| formula | functional | ρ [g/cm³] |
|---|---|---|
| amorphous Ge20P36Se44 | an ML model of a learned potential | 3.79 |
| a-La0.68Si0.32O1.66 | an ML model of a learned potential | 5.27 |
| amorphous Si64La36 oxide | an ML model of a learned potential | 3.85 |
| amorphous Si91Co9 oxynitride with 9% N | an ML model of a learned potential | 2.40 |
| a-Ga14S18Si17Te51 | an ML model of a learned potential | 4.20 |
| amorphous Ga13Si19Te68 | an ML model of a learned potential | 4.67 |
| amorphous Ta41La38Si14Ti7 oxide | an ML model of a learned potential | 6.09 |
| a-As28S43Si15Te14 | an ML model of a learned potential | 3.08 |
| a-Ga6Ge31Se27Te36 | an ML model of a learned potential | 4.93 |
| a-Y0.62Si0.38OxNy (N/(N+O) = 0.32) | an ML model of a learned potential | 4.44 |
| amorphous Sr57Si37La6 oxide | an ML model of a learned potential | 4.00 |
| a-Si0.85Ta0.15O2.075 | an ML model of a learned potential | 2.93 |
| a-Ge30Sb10Se43Si17 | an ML model of a learned potential | 4.21 |
| amorphous Ga16As9S75 | an ML model of a learned potential | 2.64 |
| a-Ta0.59Al0.41OxNy (N/(N+O) = 0.26) | an ML model of a learned potential | 6.09 |
| a-Ge29Sb8Se63 | an ML model of a learned potential | 4.34 |
| a-Ti0.71Si0.29O2 | an ML model of a learned potential | 3.52 |
| a-Mg0.37Sr0.36Ti0.21Si0.06O1.27 | an ML model of a learned potential | 3.85 |
| a-La0.84Sr0.13Si0.03O1.45 | an ML model of a learned potential | 5.57 |
| a-Al0.56Ge0.28Y0.11La0.05O1.64 | an ML model of a learned potential | 3.70 |
| a-Si0.93Ta0.07OxNy (N/(N+O) = 0.26) | an ML model of a learned potential | 2.91 |
| a-Y0.5Si0.34Al0.14Ti0.02O1.68 | an ML model of a learned potential | 3.97 |
| amorphous Ge38Sb25Se27Te10 | an ML model of a learned potential | 5.22 |
| a-Al0.43Sc0.36Si0.21O1.605 | an ML model of a learned potential | 3.09 |